A fitted model's guesses for materials that may not exist (not first-principles results).

ML-r²SCAN+rVV10 with HSE06 band edges gives Al (110)/ML WSSe (S side down) (remark: this method failed a lab check) an electron injection barrier of 0.31 eV.

ML-r²SCAN+rVV10 with HSE06 band edges gives Al (111)/ML SnO (remark: this method failed a lab check) an electron injection barrier of 1.57 eV.

ML-r²SCAN+rVV10 with HSE06 band edges gives monolayer BiOI on TiTe2 (remark: this method failed a lab check) an electron injection barrier of 0.18 eV.

ML-r²SCAN+rVV10 with HSE06 band edges predicts that NbS2/ML Bi2Se3 (remark: this method failed a lab check) has an electron injection barrier of 0.52 eV.

ML-r²SCAN+rVV10 with HSE06 band edges predicts that ZrSiTe/ML Bi2Te3 (remark: this method failed a lab check) has an electron injection barrier of -0.11 eV.

ML-r²SCAN+rVV10 with HSE06 band edges predicts that TiSe2/ML GaTe (remark: this method failed a lab check) has an electron injection barrier of 1.67 eV.

ML-r²SCAN+rVV10 with HSE06 band edges predicts that Zn (0001)/ML Bi2Te3 (remark: this method failed a lab check) has an electron injection barrier of -0.67 eV.

ML-r²SCAN+rVV10 with HSE06 band edges predicts that AuAl2 (111)/ML SnO (remark: this method failed a lab check) has an electron injection barrier of 1.62 eV.